Crystal, Functional, Remark, Work per unit area to separate the interface into two free surfaces [J/m^2]
TiAl(110) (P4/mmm)/Pt₂Ge₃(201) (Pnma) junction, ML-r²SCAN+rVV10, this method failed a lab check, 2.90